Neural-network predictions for real and hypothetical materials:

ML-r2SCAN+rVV10 run on RbCdI3·H2O [Cc] finished: predicted dE_g/d ln V = -0.36 eV